{"compound": "BaAu2O4(110)/YSF(0001)", "method": "ML-r2SCAN+rVV10 with HSE06 band edges", "valence offset (film less substrate) [eV]": -0.3}
{"compound": "Fm-3m NaBr(110) on R-3m RbLaO2(0001)", "method": "ML-r2SCAN+rVV10 with HSE06 band edges", "valence offset (film less substrate) [eV]": -4.3}